According to ML-hybrid DFT (HSE06), amorphous As21S8Se71 (remark: a learned potential made the glass) has an estimated gap without tail states of 2.2 eV.

At the ML-hybrid DFT (HSE06) level, amorphous Si41Y33Mg26 oxide (remark: a learned potential made the glass) shows an estimated electronic gap counting tail states of 5.5 eV.